Machine-learning estimates, not calculations

delafossite PtCoO<sub>2</sub>(11-20)/rock-salt NdTe(100) by ML-predicted r2SCAN+rVV10 => work of separation 2.56 J/m²
hexagonal MnSb(10-10)/orthorhombic Cu<sub>2</sub>GeTe<sub>3</sub>(010) by ML-predicted r2SCAN+rVV10 => work of separation 1.15 J/m²
trigonal CaZn<sub>2</sub>As<sub>2</sub>(10-11)/monoclinic Ba<sub>2</sub>Bi<sub>2</sub>O<sub>5</sub>(100) by ML-predicted r2SCAN+rVV10 => work of separation 0.74 J/m²
β-Ta<sub>2</sub>N(11-2-1)/trigonal SrMg<sub>2</sub>Bi<sub>2</sub>(0001) by ML-predicted r2SCAN+rVV10 (remark: this method failed a lab check: work of separation) => work of separation 1.53 J/m²
P63/mmc Ti2GaN(0001) on P63/mmc Dy(10-10) by ML-predicted r2SCAN+rVV10 => work of separation 2.89 J/m²
rhombohedral Y<sub>2</sub>C(0001)/triclinic HfZrO<sub>4</sub>(110) [baddeleyite (110)] by ML-predicted r2SCAN+rVV10 (remark: this method failed a lab check: work of separation) => work of separation 1.81 J/m²
hexagonal Hf<sub>2</sub>S(10-10)/cubic ZrRh<sub>3</sub>(110) by ML-predicted r2SCAN+rVV10 => work of separation 3.82 J/m²
monoclinic Bi<sub>2</sub>In<sub>4</sub>S<sub>9</sub>(001)/tetragonal Sr<sub>2</sub>ZnN<sub>2</sub>(001) by ML-predicted r2SCAN+rVV10 => work of separation 1.04 J/m²
Au(001) in contact with Nb-terminated aluminium diboride-structured NbB<sub>2</sub>(0001) by ML-predicted r2SCAN+rVV10 (remark: this method has passed no lab check, and failed one on pairs that react) => work of separation 4.31 J/m²
α-Ti<sub>3</sub>SiC<sub>2</sub>(0001)/monoclinic MnPS<sub>3</sub>(001) by ML-predicted r2SCAN+rVV10 (remark: this method failed a lab check: work of separation) => work of separation 3.29 J/m²
Cu(001) in contact with Mg-terminated aluminium diboride-structured MgB<sub>2</sub>(0001) by ML-predicted r2SCAN+rVV10 (remark: this method has passed no lab check, and failed one on pairs that react) => work of separation 2.87 J/m²
P-3m1 La2O2S(01-11) on P-3m1 La2O2Se(01-11) by ML-predicted r2SCAN+rVV10 => work of separation 1.45 J/m²
rhombohedral Pd<sub>20</sub>Te<sub>7</sub>(01-12)/orthorhombic Ir<sub>2</sub>Si(100) by ML-predicted r2SCAN+rVV10 => work of separation 3.32 J/m²
cubic Pd<sub>3</sub>Sn(111)/C15 MgCu<sub>2</sub>(111) by ML-predicted r2SCAN+rVV10 => work of separation 3.06 J/m²
tetragonal CoSn<sub>2</sub>(100)/rhombohedral Bi(0001) by ML-predicted r2SCAN+rVV10 => work of separation 0.67 J/m²
NiAs-type RhTe(10-11)/SnSe(100) [Pnma] by ML-predicted r2SCAN+rVV10 (remark: this method failed a lab check: work of separation) => work of separation 0.45 J/m²
In(101) in contact with spinel-structured MgGa<sub>2</sub>O<sub>4</sub>(001) by ML-predicted r2SCAN+rVV10 (remark: this method failed a lab check: a work of adhesion's change between two substrates) => work of separation 0.48 J/m²
cubic NbC(100)/tetragonal YB<sub>4</sub>(001) by ML-predicted r2SCAN+rVV10 => work of separation 2.3 J/m²
tetragonal ZrSiSe(001)/rhombohedral RbTbS<sub>2</sub>(10-14) by ML-predicted r2SCAN+rVV10 (remark: this method failed a lab check: work of separation) => work of separation 0.27 J/m²
Fm-3m Co(100) on Pm-3m TbZn(100) by ML-predicted r2SCAN+rVV10 => work of separation 3.98 J/m²
marcasite-type CuSe<sub>2</sub>(101)/PbFCl-type BaHBr(001) by ML-predicted r2SCAN+rVV10 (remark: this method failed a lab check: work of separation) => work of separation 0.45 J/m²
Pd(001) in contact with Zr-terminated orthorhombic perovskite-structured SrZrO<sub>3</sub>(101) by ML-predicted r2SCAN+rVV10 (remark: this method failed a lab check: a work of adhesion's change between two substrates) => work of separation 1.5 J/m²
tetragonal VNi<sub>3</sub>(112)/trigonal SrMg<sub>2</sub>Bi<sub>2</sub>(10-11) by ML-predicted r2SCAN+rVV10 (remark: this method failed a lab check: work of separation) => work of separation 1.88 J/m²
fcc Au(111)/cubic Ni<sub>3</sub>Ge(100) by ML-predicted r2SCAN+rVV10 => work of separation 3.7 J/m²